compound & symmetry & theory & remark & band gap pressure coefficient [meV/GPa] \\
\hline
triclinic Ba₉Cd₆Cu₆As₈P₄ & P1 & ML-r2SCAN meta-GGA & - & 8 \\
tetragonal Ra₂TeF₂ & I4/mmm & ML-r2SCAN+rVV10 & - & 41 \\
Rb2V8O21 & C2/m & ML-r2SCAN meta-GGA & - & 0 \\
triclinic C₂₂H₂₆Br₂Ta₂O₂ & P-1 & ML-r2SCAN+rVV10 & - & -40 \\
triclinic BiMg₃V₁₆O₃₆ & P1 & ML-r2SCAN+U & - & -11 \\
Ti3WN6 & Cmc21 & ML-r2SCAN meta-GGA & - & -7 \\
SrCdO2 & Pnma & ML-r2SCAN meta-GGA & - & 21 \\
rhombohedral ordered Ba₀.₅Ca₀.₅S & R-3m & ML-r2SCAN+rVV10 & - & -41 \\
Sr2In2O5 & R3m & ML-r2SCAN meta-GGA & - & 25 \\
rhombohedral Ni₂In₂O₅ & R3m & ML-r2SCAN meta-GGA & - & 12 \\
Nd(OH)2Br & I-4m2 & ML-r2SCAN meta-GGA & 4f levels left out & 38 \\
monoclinic EuBe₂GeBiO₇ & P2₁ & ML-r2SCAN meta-GGA & - & 10 \\